# Values estimated by a neural network for known or invented materials (not first-principles results)

compound; symmetry; case; theory; isochoric heat capacity [MJ/(m³ K)]
DyY₂AlGa₂O₉; Cm; calculated at 300 K; ML-r2SCAN; 2.83
Ra₄Nb₂WO₁₂; R3m; calculated at 300 K; ML-r2SCAN; 2.27
Sr₃AlGaFeW₂O₁₂; R3̄c; calculated at 300 K; ML-r2SCAN+U; 2.75
CsK₃Rb₂Sn₃Te₃S₆; P2₁; calculated at 300 K; ML-r2SCAN+rVV10; 1.16
Sr₆TaSe₈; Fm3̄m; calculated at 300 K; ML-r2SCAN; 1.29
CdBaO2; Pna21; at 300 K; ML-r2SCAN; 1.85
NbTiBiO6; P312; at 300 K; ML-r2SCAN; 2.51
La₄Zr₃O₁₂; P1̄; calculated at 300 K; ML-r2SCAN; 2.28
Ba₂TiSnS₆; Fm3̄m; calculated at 300 K; ML-r2SCAN; 1.65
VSF₃; P2₁/c; calculated at 300 K; ML-r2SCAN+U; 2.37
CsPrCdTe₃; Cmcm; calculated at 300 K; ML-r2SCAN+rVV10; 1.05
GeCuMoF₆; P3̄1c; calculated at 300 K; ML-r2SCAN+U; 2.47